{"formula": "InSiTe", "sg": "R-3m", "case": "Pd replacing Te (PdTe)", "xc": "ML-HSE06 hybrid DFT", "remark": "further charges may be stable", "trap level Et − Ev (+1/0) [eV]": 0.01}
{"formula": "orthorhombic La2TiO5", "case": "Zn replacing Ti (ZnTi)", "xc": "ML-HSE06 hybrid DFT", "remark": "further charges may be stable", "trap level Et − Ev (0/-1) [eV]": 1.04}